Approximate values from a learned model for possibly hypothetical materials (not calculations):

hexagonal Ru7B3(11-20) deposited on cubic GaN(111)A | ML-r2SCAN+rVV10 with HSE06 band edges (remark: this method failed a lab check) | Schottky barrier to the conduction band: 1.02 eV
Mg2CdFeS4 in I-4 | ML-r2SCAN | elastic shear modulus: 19.5 GPa
InGa2As3 in Cc, Va_In | ML-r2SCAN+rVV10 with HSE06 band edges (remark: further charges may be stable) | (0/−1) defect level above the top of the valence band: 0.32 eV
ScZr2N3 in P6_3mc, Va_N⁰, N-rich | ML-r2SCAN | ΔEf: 4.04 eV
Zn12Ga4Fe5Ag3 in P3, neutral Zn vacancy, Zn-rich | ML-r2SCAN | ΔEf: 0.28 eV
Y2Hg2O5 in Pna2_1 | ML-r2SCAN and HSE06 | static relative permittivity: 13.3
Si0.44B0.38Al0.18O0.738N0.655 glass | ML-r2SCAN+rVV10 (remark: a learned potential made the glass) | elastic modulus: 124 GPa
Y5AlTe4 in I4/m, (110) face | ML-r2SCAN | work function φ: 2.97 eV
CuZn3InS5 in P1, Mg on Cu's site | ML-HSE06 (remark: further charges may be stable) | (+1/0) defect level above the top of the valence band: 2.17 eV
PtSiSb in P2_1/c | ML-r2SCAN | hole effective mass: 0.224 mₑ
orthorhombic Zn2SnO4(001) [spinel (100)]/cubic Ge(110), coincidence cell 2 | ML-r2SCAN+rVV10 (remark: this method failed a lab check) | ideal work of separation (W_sep): 1.34 J/m2
AgCr5S8 in P2_1/m, paired Cr-on-S and S-on-Cr antisites, charge: 0 | ML-r2SCAN | site-exchange energy for two neighboring atoms: 6.19 eV